Estimates from a network trained on simulations for materials that may not exist (not calculations)

Calculations on a monoclinic SiSeO(010) slab [P21/c] (from the bulk band edges) with ML-r2SCAN+rVV10 yield an IP of 6.81 eV.